Estimates, from a fitted model

ML-estimated forbidden gap [eV]:
Y0.5Bi3.5Pb7S13 = 0.82
Ag2SnSe2.8S0.2 = 0.89
Rb0.85K0.15Cl = 8.06
Ba0.47Eu0.001Cl1.529I = 2.44
Nb0.4Ta1.6Cd2O7 = 3.69
CoBi2ClO4 = 2.21
Hg3O2Cl1.7Br0.3 = 2.36
ordered AgS0.5Se1.5Ti = 0.53